At the ML-r2SCAN+rVV10 level, GaSiTe [R-3m] (at 300 K) shows an isotopically pure lattice thermal conductivity of 24.2 W/(m·K).